Machine-learning estimates, not calculations

When interstitial H next to interstitial N in HfO2 in Pca21 is calculated with surrogate HSE, the binding energy (positive if they attract) (H_i(+1) + N_i(-1) → H_i–N_i(0)) is 0.75 eV.
When S at the As position paired with a Li interstitial defect in ZB gallium(III) arsenide is calculated with ML-HSE, the binding energy (positive if they attract) (S_As(+1) + Li_i(+1) + 2 e⁻ → S_As–Li_i(0)) is -0.03 eV.
When Al at the Si position paired with Be at the Si position in α-quartz silicon dioxide in No. 154 is calculated with ML-estimated HSE, the binding energy (positive if they attract) (Al_Si(0) + Be_Si(0) → Al_Si–Be_Si(0)) is 1.42 eV.
We ran ML-HSE on Ga on C's site next to Ge on C's site in 4H-SiC in P63mc and found that its binding energy (positive if they attract) (Ga_C(+1) + Ge_C(0) → Ga_C–Ge_C(+1)) is 0.51 eV.
We ran ML-HSE on interstitial Mn next to interstitial Mn in diamond cubic Si in Fd-3m and found that its binding energy (positive if they attract) (Fermi level at mid-gap) is 0.77 eV.
We ran estimated HSE on C on N's site next to N on Ga's site in wurtzite GaN in P63mc and found that its binding energy (positive if they attract) (C_N(-1) + N_Ga(0) → C_N–N_Ga(-1)) is 1.39 eV.
When Ge at the Ti position paired with Se at the O position in rutile titania in No. 136 is calculated with surrogate HSE, the binding energy (positive if they attract) (between neutral defects) is 0.14 eV.
When Y on Si's site next to a vacancy of Si in β-Si3N4 in P63/m is calculated with ML-HSE, the binding energy (positive if they attract) (Y_Si(-1) + v_Si(0) → Y_Si–v_Si(-1)) is 1.99 eV.
We ran estimated HSE on Mg at the Al position paired with Sn at the Al position in α-aluminum oxide and found that its binding energy (positive if they attract) (Fermi level at the valence band's top) is -0.13 eV.
We ran ML-predicted HSE on Al on Ge's site next to Te on Ge's site in diamond-cubic Ge in Fd-3m and found that its binding energy (positive if they attract) (Al_Ge(-1) + Te_Ge(+2) → Al_Ge–Te_Ge(+1)) is 0.84 eV.
When Ag at the Al position paired with Sn at the Al position in 2H-aluminum nitride is calculated with estimated HSE, the binding energy (positive if they attract) (Ag_Al(-2) + Sn_Al(+1) → Ag_Al–Sn_Al(-1)) is 1.09 eV.
We ran estimated HSE on Ge at the Hf position paired with Zn at the Zr position in ordered Hf₀.₅Zr₀.₅O₂ in No. 7 (compositionally ordered alloy) and found that its binding energy (positive if they attract) (Fermi level at mid-gap) is 0.36 eV.
When Be at the Sn position paired with a N interstitial defect in tetragonal rutile stannic oxide is calculated with surrogate HSE, the binding energy (positive if they attract) (Fermi level at the valence band's top) is 2.08 eV.
When interstitial N next to interstitial vanadium (V, which isn't a vacancy) in α-quartz GeO2 in P3121 is calculated with estimated HSE, the binding energy (positive if they attract) (Fermi level at the conduction band's bottom) is 1.95 eV.
When Ag at a substitutional site paired with a Be interstitial defect in diamond (carbon) is calculated with ML-HSE, the binding energy (positive if they attract) (between neutral defects) is 4.9 eV.
We ran ML-estimated HSE on P at the Zn position paired with a Zn interstitial in zincite (zinc(II) oxide) and found that its binding energy (positive if they attract) (between neutral defects) is -0.42 eV.
We ran ML-predicted HSE on Li on In's site next to Ta on Ga's site in CuAu-I ordered InGaAs2 in P-4m2 (an ordered alloy) and found that its binding energy (positive if they attract) (between neutral defects) is 1.92 eV.
When P at the Ga position paired with a N interstitial defect in IGZO in No. 10 (compositionally ordered alloy) is calculated with ML-predicted HSE, the binding energy (positive if they attract) (Fermi level at the valence band's top) is -1.43 eV.
When Na at the In position paired with a Cr interstitial defect in zinc-blende indium(III) phosphide in No. 216 is calculated with ML-estimated HSE, the binding energy (positive if they attract) (Na_In(-2) + Cr_i(+1) → Na_In–Cr_i(-1)) is 1.08 eV.
We ran estimated HSE on Ge at the Y position paired with Mg at the Y position in cubic yttria in No. 206 and found that its binding energy (positive if they attract) (Ge_Y(-2) + Mg_Y(-1) → Ge_Y–Mg_Y(-3)) is -0.24 eV.
When Be at the Mo position paired with Nb at the Mo position in 2H-molybdenum disulphide in No. 194 is calculated with ML-estimated HSE, the binding energy (positive if they attract) (Fermi level at the valence band's top) is 0.37 eV.
We ran ML-predicted HSE on In at the Si position paired with a N interstitial defect in zinc-blende Si₀.₅Ge₀.₅ (compositionally ordered alloy) and found that its binding energy (positive if they attract) (Fermi level at the valence band's top) is 0.57 eV.
When Sc on B's site next to Sr on B's site in h-BN in P63/mmc is calculated with ML-HSE, the binding energy (positive if they attract) (Sc_B(+1) + Sr_B(+1) → Sc_B–Sr_B(+2)) is 1.55 eV.
We ran surrogate HSE on Cl on Se's site next to Zn on W's site in 2H-WSe2 in P63/mmc and found that its binding energy (positive if they attract) (Cl_Se(+1) + Zn_W(-1) → Cl_Se–Zn_W(0)) is 1.3 eV.
We ran surrogate HSE on a vacancy on the O sublattice paired with a Fe interstitial defect in bixbyite indium(III) oxide in No. 206 and found that its binding energy (positive if they attract) (v_O(+1) + Fe_i(+1) → v_O–Fe_i(+2)) is 0.5 eV.
When P on S's site next to Sc on W's site in 2H-WS2 in P63/mmc is calculated with ML-estimated HSE, the binding energy (positive if they attract) (P_S(0) + Sc_W(-1) + h⁺ → P_S–Sc_W(0)) is 0.47 eV.
We ran ML-HSE on Cl at the O position paired with Zn at the Mg position in periclase (magnesia) and found that its binding energy (positive if they attract) (Cl_O(+1) + Zn_Mg(-1) + e⁻ → Cl_O–Zn_Mg(-1)) is 1.26 eV.
We ran surrogate HSE on F on O's site next to Na on Ga's site in β-Ga2O3 in C2/m and found that its binding energy (positive if they attract) (between neutral defects) is 4.35 eV.
When Ba on Zr's site next to interstitial F in monoclinic ZrO2 in P21/c is calculated with ML-estimated HSE, the binding energy (positive if they attract) (between neutral defects) is 1.53 eV.
When Mg at the La position paired with N at the O position in A-lanthana is calculated with ML-predicted HSE, the binding energy (positive if they attract) (Mg_La(-1) + N_O(+4) → Mg_La–N_O(+3)) is 1.8 eV.
We ran ML-estimated HSE on Hf at the Zn position paired with a vacancy on the Zn sublattice in sphalerite zinc telluride and found that its binding energy (positive if they attract) (between neutral defects) is 3.53 eV.